Estimates from a network trained on simulations for materials that may not exist.

Hf3P4 (P-62m) by ML-HSE06 → predicted band-gap energy 0.00 eV
Na3Sr2EuBiSb2 (Amm2) by ML-HSE06 → predicted band-gap energy 1.09 eV
Mg3BeSe4 (P-43m) by ML-HSE06 → predicted band-gap energy 3.71 eV
CoAl3O6 (R-3) by ML-HSE06 → predicted band-gap energy 4.67 eV